{"formula": "AgCdBeAlS4", "sg": "I-4", "xc": "ML-HSE06", "predicted band gap E_g [eV]": 3.22}
{"formula": "Rb4Sn3S8", "sg": "P4_132", "xc": "ML-HSE06", "predicted band gap E_g [eV]": 3.16}
{"formula": "Ba2ZnPd3O6", "sg": "C2", "xc": "ML-HSE06", "predicted band gap E_g [eV]": 2.81}
{"formula": "Fr3RbNa4Bi12", "sg": "P6_3", "xc": "ML-HSE06", "predicted band gap E_g [eV]": 0.58}
{"formula": "Mn7Co16Re8Sn", "sg": "Ama2", "xc": "ML-HSE06", "predicted band gap E_g [eV]": 0.00}
{"formula": "C10H9Br3O2S", "sg": "P-1", "xc": "ML-HSE06", "predicted band gap E_g [eV]": 4.29}
{"formula": "Sb24Pt5", "sg": "I-43m", "xc": "ML-HSE06", "predicted band gap E_g [eV]": 0.03}
{"formula": "AuGaN2", "sg": "P-4m2", "xc": "ML-HSE06", "predicted band gap E_g [eV]": 0.00}
{"formula": "Hf3(GaO3)4", "sg": "I-43d", "xc": "ML-HSE06", "predicted band gap E_g [eV]": 5.45}
{"formula": "CaYAlAgS4", "sg": "P-1", "xc": "ML-HSE06", "predicted band gap E_g [eV]": 1.35}
{"formula": "RaSrHfSnO6", "sg": "F-43m", "xc": "ML-HSE06", "predicted band gap E_g [eV]": 5.62}
{"formula": "Na2HgGeS4", "sg": "I-4", "xc": "ML-HSE06", "predicted band gap E_g [eV]": 2.93}
{"formula": "SrZn4S5", "sg": "P213", "xc": "ML-HSE06", "predicted band gap E_g [eV]": 3.22}
{"formula": "ordered RhBr0.5Cl2.5", "sg": "Cm", "xc": "ML-HSE06", "predicted band gap E_g [eV]": 2.51}
{"formula": "Sr7Ta2Ga7Sb8Se9", "sg": "P2/m", "xc": "ML-HSE06", "predicted band gap E_g [eV]": 0.11}
{"formula": "Sr4Pu3Tl6Os2O22", "sg": "Cc", "xc": "ML-HSE06", "predicted band gap E_g [eV]": 1.25}